| Compound | Symmetry | Method | Remark | Result |
|---|---|---|---|---|
| Hg2SnSiSb4 | I-4 | ML-DFT (r2SCAN) | without LO-TO splitting | highest phonon wavenumber at q = 0 (without LO–TO splitting) 315 1/cm |
| Ca3Hf4Zr3Al2 | Pmc21 | ML-DFT (r2SCAN) | - | E_f -0.1 eV per atom |